Surrogate-model predictions

ML-HSE06 predicts that the O$_{i}$–V$_{Al}$ pair in alpha-aluminum oxide (remark: shallow levels aren't counted) has a (2+/3+) thermodynamic transition level below the conduction band edge of 7.89 eV. ML-estimated HSE06 gives the Be$_{i}$–Ca$_{Hf}$ pair in monoclinic hafnia (No. 14) a pair binding energy (energy cost of separating the pair) for E$_F$ at midgap of 1.49 eV. surrogate r2SCAN gives Ti migration by the interstitial mechanism in InGaZnO4 (P2/m) (ordered crystalline, charge +2) a migration barrier of 1.09 eV. surrogate HSE06 gives Br$_{i}$ migration in zinc blende gallium(III) arsenide (No. 216) (q = +3) a migration barrier of 1.61 eV. surrogate HSE06 gives the Y$_{Ga}$–Ca$_{Ga}$ pair in wurtzite gallium(III) nitride (remark: shallow levels aren't counted) a (0/+) thermodynamic transition level above the valence band edge of 0.11 eV. ML-HSE06 gives the K$_{i}$–Na$_{Si}$ pair in α-quartz silicon dioxide (No. 154) a pair binding energy (energy cost of separating the pair) for Na$_{Si}^{-}$ + K$_{i}^{+}$ -> (Na$_{Si}$–K$_{i}$)$^{0}$ of 2.65 eV. ML-HSE06 gives the Sb$_{C}$–P$_{Si}$ pair in 4H-silicon carbide (No. 186) (remark: shallow levels aren't counted) a (0/2+) thermodynamic transition level below the conduction band edge of 0.5 eV. surrogate HSE06 gives the In$_{Si}$–B$_{Si}$ pair in beta-silicon nitride a pair binding energy (energy cost of separating the pair) for B$_{Si}^{0}$ + In$_{Si}^{-}$ -> (B$_{Si}$–In$_{Si}$)$^{-}$ of 0.52 eV. surrogate HSE06 gives the Ga$_{i}$–Cu$_{i}$ pair in monoclinic gallium(III) oxide a pair binding energy (energy cost of separating the pair) for Cu$_{i}^{-}$ + Ga$_{i}^{+}$ -> (Cu$_{i}$–Ga$_{i}$)$^{0}$ of 1.17 eV. ML-HSE06 predicts that the N$_{O}$–La$_{Sn}$ pair in rutile stannic oxide (remark: shallow levels aren't counted) has a (2+/3+) thermodynamic transition level above the valence band edge of 1.21 eV. surrogate HSE06 gives the Ni$_{Sr}$–Mo$_{Sr}$ pair in antiferrodistortive STO (remark: shallow levels aren't counted) a (+/2+) thermodynamic transition level above the valence band edge of 2.48 eV. estimated HSE06 gives the Si$_{N}$–Fe$_{Al}$ pair in wurtzite aluminum nitride (No. 186) (remark: shallow levels aren't counted) a (2-/-) thermodynamic transition level above the valence band edge of 4.3 eV.